Surrogate-model predictions

cubic Cu3Au (110) deposited on cubic NdZn (110) by surrogate r2SCAN+rVV10 -> work of interfacial separation 2.84 J m⁻²
Ia-3 Dy2O3(110) on Ia-3 Lu2O3(110) by surrogate r2SCAN+rVV10 -> work of interfacial separation 2.9 J m⁻²
Fm-3m Rh(110) on R3m MoS2(0001) by surrogate r2SCAN+rVV10 (remark: this method failed a lab check: work of separation) -> work of interfacial separation 1.87 J m⁻²
tetragonal IrO2 (100) deposited on tetragonal Nb5Ge3 (110) by surrogate r2SCAN+rVV10 -> work of interfacial separation 4.69 J m⁻²
hexagonal V2AlC (0001) deposited on rhombohedral RbYS2 (11-20) by surrogate r2SCAN+rVV10 (remark: this method failed a lab check: work of separation) -> work of interfacial separation 1.65 J m⁻²
orthorhombic Ni3B (001) deposited on tetragonal NbP (001) by surrogate r2SCAN+rVV10 -> work of interfacial separation 4.8 J m⁻²
orthorhombic Fe3C (010) deposited on trigonal IrGe4 (0001) by surrogate r2SCAN+rVV10 -> work of interfacial separation 3.32 J m⁻²
cubic Pd3Sn (100) deposited on cubic CuAu3 (100) by surrogate r2SCAN+rVV10 -> work of interfacial separation 3.96 J m⁻²
cubic GaP (110) deposited on orthorhombic BaSiN2 (010) by surrogate r2SCAN+rVV10 -> work of interfacial separation 0.5 J m⁻²
TiSi2 (010) (Fddd) deposited on rhombohedral Sr3V2O8 (0001) by surrogate r2SCAN+rVV10 (remark: this method failed a lab check: work of separation) -> work of interfacial separation 0.97 J m⁻²
cubic Cs2GeF6 (110) deposited on orthorhombic RuSb2 (110) by surrogate r2SCAN+rVV10 -> work of interfacial separation 0.35 J m⁻²
cubic SrTiO3 (110) deposited on cubic LiZnP (110) by surrogate r2SCAN+rVV10 -> work of interfacial separation 1.35 J m⁻²